Surrogate-model predictions (not calculations)

[ML-r2SCAN] monoclinic K2Rb3Ca2Ta2O8F3 (space group C2, monoclinic): clamped-ion permittivity ε∞ computed with the r2SCAN functional = 2.8
[ML-r2SCAN] (001)-oriented orthorhombic ZrPdZn surface (space group Immm, orthorhombic): workfunction = 4.2 eV